Estimated by a model fitted to DFT

surrogate HSE06 gives the $\mathrm{Hf_{Zr}}$–$\mathrm{Sb_{Zr}}$ center in monoclinic zirconia (P2$_{1}$/c) a binding energy (positive if they attract) (Hf_Zr(0) + Sb_Zr(-1) → Hf_Zr–Sb_Zr(-1)) of 0.01 eV.
estimated HSE06 gives Hf on B's site next to Zr on B's site in h-BN (P63/mmc) a binding energy (positive if they attract) (Fermi level at mid-gap) of -0.05 eV.
ML-predicted HSE06 predicts that a pair made of B on the Zn site and Ta on the Zn site in wurtzite OZn has a binding energy (positive if they attract) (B_Zn(+1) + Ta_Zn(+2) → B_Zn–Ta_Zn(+3)) of -0.52 eV.
ML-HSE06 predicts that the $\mathrm{Cl_{S}}$–$\mathrm{Cl_{i}}$ center in molybdenite (molybdenum disulfide) (P6$_{3}$/mmc) has a binding energy (positive if they attract) (Cl_S(+1) + Cl_i(0) → Cl_S–Cl_i(+1)) of 0.45 eV.